Surrogate-model predictions

Q: What does ML-predicted r2SCAN+rVV10 give for I4/mmm NbGa3(112) on P6/mmm BaAg5(11-21)?
A: The interface separation energy is 1.98 J m-2.

Task: estimate the ML-predicted r2SCAN+rVV10 result for Sr(001) on N-ended TaN(10−12) (tungsten carbide structure) (remark: this method has passed no lab check, and failed one on pairs that react).
Answer: work of interfacial separation per unit area 1.96 J m-2

Q: What does ML-predicted r2SCAN+rVV10 give for hexagonal Pt2B(0001) deposited on orthorhombic LiC(112) (remark: this method failed a lab check: work of separation)?
A: The interface separation energy is 1.99 J m-2.

Q: What does ML-predicted r2SCAN+rVV10 give for cubic BaF2(111) deposited on cubic GaP(110)?
A: The interface separation energy is 0.63 J m-2.

Q: What does ML-predicted r2SCAN+rVV10 give for cubic GaN(110) deposited on cubic HfPdSn(110)?
A: The interface separation energy is 2.7 J m-2.

Task: estimate the ML-predicted r2SCAN+rVV10 result for orthorhombic Ag3Sn(100) deposited on orthorhombic InS(101) (remark: this method failed a lab check: work of separation).
Answer: interface separation energy 0.79 J m-2

Task: estimate the ML-predicted r2SCAN+rVV10 result for TiSi2(111) (Fddd) deposited on cubic RuGe(100) (remark: this method failed a lab check: work of separation).
Answer: interface separation energy 3.13 J m-2

Task: estimate the ML-predicted r2SCAN+rVV10 result for L12 VIr3(110) deposited on hexagonal AuSn(0001).
Answer: interface separation energy 3.53 J m-2

Q: What does ML-predicted r2SCAN+rVV10 give for tetragonal CoGa3(001) deposited on zinc-blende ZnTe(110) (remark: this method failed a lab check: work of separation)?
A: The interface separation energy is 1.07 J m-2.

Q: What does ML-predicted r2SCAN+rVV10 give for orthorhombic SrZrO3(010) deposited on SnSe(010) (Cmcm)?
A: The interface separation energy is 0.89 J m-2.

Q: What does ML-predicted r2SCAN+rVV10 give for Ir(111) on RuB2(210) (ruthenium diboride structure) (remark: this method has passed no lab check, and failed one on pairs that react)?
A: The work of interfacial separation per unit area is 4.1 J m-2.

Q: What does ML-predicted r2SCAN+rVV10 give for bcc Mo(110) deposited on cubic NaCl(100) (remark: this method failed a lab check: work of separation)?
A: The interface separation energy is 0.43 J m-2.

Task: estimate the ML-predicted r2SCAN+rVV10 result for MAX-phase V2GaC(0001) deposited on hexagonal Ti(10-11).
Answer: interface separation energy 4.85 J m-2

Task: estimate the ML-predicted r2SCAN+rVV10 result for cubic PmPo(100) deposited on hexagonal Hf3Al3C5(0001).
Answer: interface separation energy 1.57 J m-2

Task: estimate the ML-predicted r2SCAN+rVV10 result for delafossite PtCoO2(0001) deposited on orthorhombic HfSi(210).
Answer: interface separation energy 5.94 J m-2

Task: estimate the ML-predicted r2SCAN+rVV10 result for tetragonal BaTe2(101) deposited on rhombohedral RbTmS2(0001).
Answer: interface separation energy 0.41 J m-2

Q: What does ML-predicted r2SCAN+rVV10 give for P42/nmc HfO2(101) on Cmcm InI(001)?
A: The interface separation energy is 0.53 J m-2.

Q: What does ML-predicted r2SCAN+rVV10 give for orthorhombic Ag3Sn(001) deposited on tetragonal Ag2BaGeS4(110) (remark: this method failed a lab check: work of separation)?
A: The interface separation energy is 0.96 J m-2.

Task: estimate the ML-predicted r2SCAN+rVV10 result for cubic ZrMo2(111) deposited on orthorhombic BaCO3(100) (remark: this method failed a lab check: work of separation).
Answer: interface separation energy 1.3 J m-2

Task: estimate the ML-predicted r2SCAN+rVV10 result for orthorhombic Ni2Ge(001) deposited on hexagonal VP(10-10).
Answer: interface separation energy 3.18 J m-2

Task: estimate the ML-predicted r2SCAN+rVV10 result for CsCl-type HoHg(111) deposited on MAX-phase Ti2AlN(0001).
Answer: interface separation energy 3.16 J m-2

Task: estimate the ML-predicted r2SCAN+rVV10 result for fcc Pb(111) deposited on cubic MgAg(100).
Answer: interface separation energy 1.65 J m-2

Task: estimate the ML-predicted r2SCAN+rVV10 result for Sr(001) on MgTiO3(0001) (ilmenite structure) (remark: this method failed a lab check: a work of adhesion's change between two substrates).
Answer: work of interfacial separation per unit area 1.41 J m-2

Q: What does ML-predicted r2SCAN+rVV10 give for cubic RhSi(110) deposited on ε-GaSe(0001) (remark: this method failed a lab check: work of separation)?
A: The interface separation energy is 0.32 J m-2.